Approximate values from a learned model (not calculations)

According to ML-r²SCAN, the Na/N-terminated diamond(111) metal-semiconductor junction has an interface energy of 3.54 J/m².
According to an ML model of a dielectric-dependent hybrid with spin–orbit coupling, SrSnO3/Ba0.5Ca0.5TiO3 on LSAT(001) (remark: this method failed a lab check) has an electron barrier from the first layer into the second of -0.49 eV.
According to ML-r²SCAN+rVV10, C$_{14}$H$_{10}$Cu$_2$N$_6$O in Pc has a hole mass of 5.4 m_e.
According to ML-HSE06 with spin–orbit coupling, the ZnCdTe (Zn fraction 0.1875)/Zn$_{0.25}$Cd$_{0.5625}$Mg$_{0.1875}$Te heterojunction grown on CdTe(001) (remark: this method failed a lab check) has a hole barrier from the first layer into the second of 0.10 eV.
At the ML model of a dielectric-dependent hybrid with spin–orbit coupling level, K0.5Ag0.5TaO3/AgTaO3 on SrTiO3(001) (remark: this method failed a lab check) shows a hole barrier from the first layer into the second of -0.32 eV.
According to ML-r²SCAN+rVV10 with HSE06 band edges, Fm-3m Na2S(111) on R-3m Ba3P2O8(0001) has a valence offset (film less substrate) of 1.67 eV.
At the ML-r²SCAN level, Ca and Be on each other's sites in Ca2BeO3 in P-3m1 (charge: 0) shows an energy to exchange two nearby atoms of 2.40 eV.
At the ML-r²SCAN level, ScAu$_2$Al$_2$ in Cmc2$_1$ shows a plasma frequency of 3.87 eV.
At the ML-HSE06 level, NaLiCuPO$_4$ in P6$_2$ shows an energy of formation of -2.00 eV per atom.
According to ML-BEEF-vdW, on RPBE's structures, the (001) face of Hf$_2$In$_2$CN$_2$ in C2/m has an adsorption energy of H by BEEF-vdW of 0.20 eV.
According to ML-r²SCAN+rVV10, Sr$_2$ZrSe$_4$ in Pbam has a shear modulus of 26.0 GPa.
According to ML-DD-RSH-CAM, antisite sulfur on the antimony sublattice (SSb) in ZnAlSbS in R3m (remark: further charges may be stable) has a transition level above valence band (+1/0) of 1.22 eV.
According to ML-r²SCAN, Bi$_2$Si$_2$O$_7$ in P2$_1$ (temperature: 300) has a mean lattice thermal conductivity with one isotope of each element at 300 K by the Boltzmann equation in r2SCAN of 1.27 W/(m K).
At the ML-r²SCAN with HSE06 band edges level, a K atom occupying a Zn lattice site in ZnSiAs2 in I-42d (remark: further charges may be stable) shows a transition level above valence band (0/-1) of 0.30 eV.
According to ML-r²SCAN+rVV10 with HSE06 band edges, the cubic CsPbBr$_3$(110)/rhombohedral RbPrSe$_2$(10-11) heterojunction (remark: 4f levels left out) has a valence offset (film less substrate) of 0.41 eV.
According to ML-r²SCAN+rVV10, amorphous Hf91Nb9 oxide (remark: a learned potential made the glass) has a formation energy of -3.65 eV/atom.